{"compound": "a-(SiO2)0.864(La2O3)0.136", "method": "ML-r²SCAN+rVV10", "remark": "a learned potential made the glass", "formation energy [eV/atom]": -3.2}
{"compound": "tetragonal magnesium fluoride (100)/pyrochlore lanthanum zirconate (110) heterointerface", "method": "ML-r²SCAN+rVV10 with HSE06 band edges", "E_v(MgF2) - E_v(La2Zr2O7) [eV]": -3.7}
{"compound": "rhombohedral calcium cyanamide (01-12)/orthorhombic barium metaniobate (010) heterointerface", "method": "ML-r²SCAN+rVV10 with HSE06 band edges", "E_v(CaCN2) - E_v(BaNb2O6) [eV]": 2.0}
{"compound": "amorphous Si53Y38Ti9 oxynitride with 37% N", "method": "ML-HSE06", "remark": "a learned potential made the glass", "predicted E_g including tail states [eV]": 3.5}
{"compound": "amorphous Si59B33Mo8 oxide", "method": "ML-r²SCAN with HSE06's shift", "remark": "a learned potential made the glass; this method failed a lab check", "predicted E_Tauc [eV]": 5.1}
{"compound": "Cu(001) on Li2O(111) (antifluorite structure)", "method": "ML-r²SCAN+rVV10 with HSE06 band edges", "n-type Schottky barrier height [eV]": 4.6}
{"compound": "a-Si0.76Zr0.24O0.78N0.81", "method": "ML-r²SCAN with HSE06's shift", "remark": "a learned potential made the glass; this method failed a lab check", "predicted E_Tauc [eV]": 3.7}
{"compound": "MgPd5Te2", "space_group": "I4/mmm", "method": "ML-revTPSS", "E_form [eV/atom]": -0.4}
{"compound": "amorphous Fe57N19H24 at 2.244 g/cm³", "method": "ML-r²SCAN+rVV10", "remark": "a learned potential made the glass", "Young's modulus of elasticity [GPa]": 173}
{"compound": "monolayer MoSe2 on Tl(0001)", "method": "ML-r²SCAN+rVV10 with HSE06 band edges", "remark": "this method failed a lab check", "n-type Schottky barrier height [eV]": 0.4}
{"compound": "Sc2ZnIn", "space_group": "Fm-3m", "method": "ML-r2SCAN", "ħω_p [eV]": 3.3}
{"compound": "Pd4ZnS", "space_group": "Immm", "method": "ML-r2SCAN", "E_form [eV/atom]": -0.3}
{"compound": "Mn2Tl2ZnBr4Cl6", "space_group": "Cmcm", "method": "ML-HSE06", "predicted energy gap [eV]": 1.6}
{"compound": "erbium arsenide/silicon (100) contact, with segregated Ir", "method": "ML-r²SCAN with HSE06 band edges", "remark": "this method failed a lab check; 4f levels left out", "n-type Schottky barrier height [eV]": 0.4}
{"compound": "Sr3Y6Ga3C10Se5", "space_group": "P1", "method": "ML-r2SCAN", "E_form [eV/atom]": -1.0}
{"compound": "K3TeF7", "space_group": "Cm", "method": "ML-r2SCAN", "effective mass of holes [mₑ]": 12}
{"compound": "HfCr/a-SiO2 interface", "method": "ML-r2SCAN", "remark": "a learned potential made the glass; this method failed a lab check", "effective gate work function φ_m,eff [eV]": 3.7}
{"compound": "Sc5Ir2Ca4", "space_group": "Pbam", "method": "ML-r2SCAN", "ħω_p [eV]": 1.8}
{"compound": "CdZnS2", "space_group": "I-42d", "system": "Li on Zn's site, in the growth that favours it most", "method": "ML-r²SCAN+rVV10 with HSE06 band edges", "remark": "further charges may be stable", "ΔH_f (E_F = E_VBM + E_g/2) [eV]": 0.1}
{"compound": "Fm-3m Pt(111) on Ia-3 Mg3P2(100)", "method": "ML-r²SCAN+rVV10 with HSE06 band edges", "remark": "this method failed a lab check", "n-type Schottky barrier height [eV]": 0.8}
{"compound": "trigonal samarium oxysulfide (01-11)/hexagonal manganese telluride (10-10) heterointerface, coincidence cell 2", "method": "ML-r²SCAN+rVV10 with HSE06 band edges", "remark": "4f levels left out", "E_v(Sm2O2S) - E_v(MnTe) [eV]": -0.9}
{"compound": "fcc nickel (111) deposited on cubic cadmium telluride (110)", "method": "ML-r²SCAN+rVV10 with HSE06 band edges", "remark": "this method failed a lab check", "n-type Schottky barrier height [eV]": 0.0}
{"compound": "AgCdGaCl6", "space_group": "P-31c", "method": "ML-r2SCAN", "CBM effective mass [mₑ]": 0.4}
{"compound": "ZrIrP(0 1 0) surface", "space_group": "Pnma", "method": "ML-r2SCAN", "ΔE_H2O* (r2SCAN) [eV]": -1.1}
{"compound": "Tl2PbMgO6", "space_group": "C2/m", "system": "temperature: 300", "method": "ML-r²SCAN+rVV10", "isotropic average of the lattice thermal conductivity tensor at 300 K without isotopic disorder (phonon Boltzmann equation, r2SCAN meta-GGA) [W/m·K]": 4}
{"compound": "largely disordered AuNb/a-Al2O3 interface, with 7 interfacial O atoms per nm²", "method": "ML-r2SCAN", "remark": "a learned potential made the glass; this method failed a lab check", "effective gate work function φ_m,eff [eV]": 5.0}
{"compound": "AlAs3O9", "space_group": "Cc", "method": "ML-r2SCAN", "r2SCAN electronic dielectric constant": 3.0}
{"compound": "BaLa2F8", "space_group": "Cm", "method": "ML-HSE06", "predicted energy gap [eV]": 9.1}
{"compound": "Ti4BO3", "space_group": "Pm-3m", "system": "migration of the oxygen vacancy, path: the easiest", "method": "ML-r²SCAN on a learned potential's paths", "diffusion energy barrier [eV]": 2.5}
{"compound": "V6Ru5Pt", "space_group": "Immm", "method": "ML-r²SCAN, quasi-harmonic to first order", "α_V/3 at 300 K (r2SCAN) [ppm/K]": 8}
{"compound": "CoZn3", "space_group": "I4/mmm", "method": "ML-r2SCAN", "room-temperature resistivity [micro-ohm cm]": 16}
{"compound": "Rb2CoS2(0 1 0) surface", "space_group": "Immm", "system": "from the bulk band edges", "method": "ML-r²SCAN+rVV10", "IP [eV]": 3.8}